Estimated by a model fitted to DFT

Task: estimate the ML-predicted r2SCAN+rVV10 result for CoF₂(101) covered by MoC(101̄0) (remark: this method failed a lab check: work of separation).
Answer: ideal work of separation 1.03 J m⁻²

Q: What does ML-predicted r2SCAN+rVV10 give for cubic PbTiO₃(100) covered by ScF₃(110)?
A: The ideal work of separation is 1.16 J m⁻².

Q: What does ML-predicted r2SCAN+rVV10 give for Fe₄N(110) covered by HfMo₂(110)?
A: The ideal work of separation is 4.93 J m⁻².

Q: What does ML-predicted r2SCAN+rVV10 give for K₂Te(111) covered by V₂AlC(0001) (remark: this method failed a lab check: work of separation)?
A: The ideal work of separation is 1.03 J m⁻².

Task: estimate the ML-predicted r2SCAN+rVV10 result for Sc₃InN(110) covered by ZrSi(010).
Answer: ideal work of separation 1.88 J m⁻²

Q: What does ML-predicted r2SCAN+rVV10 give for IrF₃(101̄4) covered by ThN(100) (remark: this method failed a lab check: work of separation)?
A: The ideal work of separation is 4.64 J m⁻².

Task: estimate the ML-predicted r2SCAN+rVV10 result for Ge(100) covered by Pt₂Si₃(101̄0) (remark: this method failed a lab check: work of separation).
Answer: ideal work of separation 1.92 J m⁻²

Task: estimate the ML-predicted r2SCAN+rVV10 result for P63/mmc Re(10-11) on P6/mmm LaGa2(10-12).
Answer: ideal work of separation 3.36 J m⁻²

Q: What does ML-predicted r2SCAN+rVV10 give for Tm₂O₂S(0001) covered by monoclinic HfO₂(111̄)?
A: The ideal work of separation is 1.54 J m⁻².

Task: estimate the ML-predicted r2SCAN+rVV10 result for PdTe(101̄1) covered by Co₂MnGa(110).
Answer: ideal work of separation 2.33 J m⁻²

Task: estimate the ML-predicted r2SCAN+rVV10 result for ZnTe(111)A covered by Ti₃O(0001) (remark: this method failed a lab check: work of separation).
Answer: ideal work of separation 2.22 J m⁻²

Task: estimate the ML-predicted r2SCAN+rVV10 result for ilmenite-type CaSnO₃(101̄4) covered by AlInP₂(100) [zincblende (110)].
Answer: ideal work of separation 1.94 J m⁻²

Q: What does ML-predicted r2SCAN+rVV10 give for Fm-3m SrPo(100) on I-4 ZnGa2Se4(100)?
A: The ideal work of separation is 0.22 J m⁻².

Q: What does ML-predicted r2SCAN+rVV10 give for IrO₂(110) covered by LiGa(100)?
A: The ideal work of separation is 3.24 J m⁻².

Q: What does ML-predicted r2SCAN+rVV10 give for LaCuO₂(011̄2) covered by PaAs₂(001) (remark: this method failed a lab check: work of separation)?
A: The ideal work of separation is 1.53 J m⁻².

Q: What does ML-predicted r2SCAN+rVV10 give for the Fe(110)/Na₂O(111) (antifluorite type) interface (remark: this method failed a lab check: a work of adhesion's change between two substrates)?
A: The ideal work of separation is 0.58 J m⁻².

Q: What does ML-predicted r2SCAN+rVV10 give for P4/mmm TiAl(110) on P6/mmm ScB2(0001)?
A: The ideal work of separation is 5.69 J m⁻².

Q: What does ML-predicted r2SCAN+rVV10 give for Sn(101) covered by TaN(112̄0) (P6̄m2)?
A: The ideal work of separation is 2.55 J m⁻².

Q: What does ML-predicted r2SCAN+rVV10 give for LiOH(001) covered by Ta₂C(101̄0) (remark: this method failed a lab check: work of separation)?
A: The ideal work of separation is 1.33 J m⁻².

Q: What does ML-predicted r2SCAN+rVV10 give for Mo(110) on VSi2(0001) (C40 structure) (remark: this method has passed no lab check, and failed one on pairs that react)?
A: The ideal work of separation is 5 J m⁻².

Q: What does ML-predicted r2SCAN+rVV10 give for Si(100) covered by TbAs(100) (remark: this method failed a lab check: work of separation)?
A: The ideal work of separation is 1.37 J m⁻².

Task: estimate the ML-predicted r2SCAN+rVV10 result for cubic CdS(110) covered by ZnAl₂Te₄(100).
Answer: ideal work of separation 0.19 J m⁻²

Task: estimate the ML-predicted r2SCAN+rVV10 result for Ru₂B₃(101̄2) covered by YbPd(110).
Answer: ideal work of separation 3.22 J m⁻²

Q: What does ML-predicted r2SCAN+rVV10 give for CoAl₂O₄(100) covered by Cu(100) (remark: this method failed a lab check: work of separation)?
A: The ideal work of separation is 1.57 J m⁻².

Q: What does ML-predicted r2SCAN+rVV10 give for Y(0001) on N-ended TaN(0001) (tungsten carbide structure) (remark: this method has passed no lab check, and failed one on pairs that react)?
A: The ideal work of separation is 6.45 J m⁻².

Task: estimate the ML-predicted r2SCAN+rVV10 result for Ba₂ZnSb₂(110) covered by rhombohedral InSe(0001).
Answer: ideal work of separation 0.33 J m⁻²

Task: estimate the ML-predicted r2SCAN+rVV10 result for Fe(100) covered by Sc₂C(0001).
Answer: ideal work of separation 3.26 J m⁻²

Task: estimate the ML-predicted r2SCAN+rVV10 result for AgAlS₂(101) covered by PdHg(101) (remark: this method failed a lab check: work of separation).
Answer: ideal work of separation 1.01 J m⁻²

Task: estimate the ML-predicted r2SCAN+rVV10 result for Ta₂B(101) covered by Al(100).
Answer: ideal work of separation 4.12 J m⁻²

Q: What does ML-predicted r2SCAN+rVV10 give for cubic GaN(110) covered by YH₂(111) (remark: this method failed a lab check: work of separation)?
A: The ideal work of separation is 2.05 J m⁻².

Q: What does ML-predicted r2SCAN+rVV10 give for Sb₂S₃(100) covered by Nb₂C(011) (remark: this method failed a lab check: work of separation)?
A: The ideal work of separation is 2.3 J m⁻².

Q: What does ML-predicted r2SCAN+rVV10 give for SrMg₂Sb₂(0001) covered by Mo₂N(101) (remark: this method failed a lab check: work of separation)?
A: The ideal work of separation is 2.14 J m⁻².